Task: estimate the ML-r2SCAN+rVV10 result for the VS$_2$–ZrS$_2$ monolayer interface.
Answer: unrelaxed W$_{sep}$ 0.25 J m⁻²

Task: estimate the ML-r2SCAN+rVV10 with HSE06 band edges result for R-3 CrCl$_3$ (0001) covered by Fm-3m Al (111) (remark: this method failed a lab check).
Answer: Schottky barrier to the conduction band 0.83 eV

Q: What does ML-r2SCAN meta-GGA give for Zn$_4$Cu$_2$Pd$_3$Pt$_3$ in P4/mmm, #123?
A: The formation energy from the elements is -0.45 eV/atom.

Task: estimate the ML-r2SCAN meta-GGA result for a neutral vacancy on the Sn sublattice in La$_{12}$GaSn$_2$VO$_{24}$ in R-3, #148 (at the Sn-rich extreme).
Answer: energy of formation 1.33 eV

Task: estimate the ML-r2SCAN meta-GGA result for the (101) surface plane of ThCr$_2$Si$_2$C in P4/mmm, #123.
Answer: specific surface energy 1.83 J m⁻²

Task: estimate the ML-r2SCAN meta-GGA result for amorphous SiO$_2$/HfO$_2$ with a mixed-oxide dipole layer (75% Ba, 25% Sr) (remark: a learned potential made the glass; this method failed a lab check; the HfO2 is largely crystalline).
Answer: change in threshold voltage -1.325 V

Q: What does ML-HSE06 hybrid DFT give for CdIn$_4$Sn$_4$Se in R3m, #160?
A: The predicted E$_g$ is 0.00 eV.

Task: estimate the ML-r2SCAN meta-GGA result for the a-SiO$_2$/AlFe interface (remark: a learned potential made the glass).
Answer: rigid work of separation 0.70 J m⁻²

Q: What does ML-r2SCAN meta-GGA give for a neutral Fe vacancy in FePd2NiPt2 in Cmmm (Fe-rich)?
A: The energy of formation is 1.88 eV.

Task: estimate the ML-r2SCAN meta-GGA result for PbSn$_3$O$_8$ in P2/m, #10.
Answer: predicted E$_g$ 0.99 eV

Q: What does ML-r2SCAN meta-GGA give for Al at infinite dilution in hafnium in Im-3m, #229?
A: The solution energy relative to the elemental solute is -0.55 eV.

Q: What does ML-r2SCAN+rVV10 with HSE06 band edges give for monolayer WSi2N4 on Ru(10-10) (remark: this method failed a lab check)?
A: The Schottky barrier to the conduction band is 0.64 eV.

Task: estimate the ML-r2SCAN with hybrid band edges result for an a-Ge$_{0.8}$Si$_{0.2}$O$_2$/MoS$_2$ monolayer gate stack (remark: a learned potential made the glass; this method failed a lab check).
Answer: conduction band offset (barrier for electrons) 1.20 eV

Q: What does an ML model of the study of adsorption in HSE06 (starting from r2SCAN+rVV10's structures) give for the (10-11) surface of BeB12N2 in R-3m?
A: The adsorption energy E$_{ads}$ of O at the HSE06 level is -1.10 eV.

Task: estimate the ML-HSE06 on a learned potential's paths result for diffusion of interstitial Si in Ti$_5$Si$_3$Sn$_2$O$_{20}$ in Cmcm, #63 (ion charge: 1, path: the easiest).
Answer: barrier height for migration 1.86 eV

Task: estimate the ML-r2SCAN meta-GGA result for Ag$_2$Rh$_2$Hg in C2/c, #15.
Answer: Drude plasma frequency 3.43 eV